Machine-learning estimates for materials that may not exist.

[ML-r²SCAN] Fe2PdAg (space group I4/mmm): rigidity modulus = 50 GPa
[ML-r²SCAN] Mg3B4O (space group P-3m1): predicted band gap Eg = 0.0 eV
[ML-r²SCAN] CdZn/a-HfO2 (remark: a learned potential made the glass): unrelaxed interfacial separation energy per unit area = 0.6 J m⁻²
[ML-r²SCAN] Cs6RbMoAs7S15 (space group P1): predicted band gap Eg = 1.0 eV
[ML-r²SCAN] K5Bi4InSe2O8 (space group R-3m): high-frequency dielectric constant ε∞ (r2SCAN) = 5.1
[ML-HSE] Mg2In2SeS4 (space group P-3m1): ε_inf = 5.3
[ML-r²SCAN+rVV10] W2MoO2S4 (space group P-6m2) (remark: without LO-TO splitting): highest phonon wavenumber at q = 0 (without LO–TO splitting) = 631 cm⁻¹
[ML-r²SCAN+rVV10 with HSE06 band edges] SnS monolayer on a Ni(100) electrode (remark: this method failed a lab check): barrier height ΦBn = 0.7 eV
[ML-r²SCAN] (SiO2)0.699(Al2O3)0.147(La2O3)0.08(TiO2)0.074 glass (remark: a learned potential made the glass): predicted electronic gap counting tail states = 3.5 eV
[ML-r²SCAN] LaSbO3 (space group C2/m): bulk modulus B = 54 GPa
[ML-r²SCAN+rVV10] MgSe (space group P4/nmm): enthalpy of formation = -1.3 eV atom⁻¹
[ML-r²SCAN] Nb3AsP6O24 (space group R3), T/K = 300: phonon thermal conductivity of the isotopically pure crystal = 1.0 W/mK
[ML-r²SCAN] PdRh2Se4 (space group C2/m): intrinsic resistivity at 300 K = 88 μΩ cm
[ML-GGA-PBEsol] AlCr8CoS8 (space group Immm): rigidity modulus = 65 GPa
[ML-r²SCAN] a-SiO2/(Bi,Sn)Ox/a-HfO2 (Bi:Sn = 50:50 in the interlayer) (remark: a learned potential made the glass; this method failed a lab check; the HfO2 is largely crystalline): ΔVth = -0.37 V
[ML-r²SCAN] La3Sn7 on Si(001), with segregated Au: interfacial energy = 0.5 J m⁻²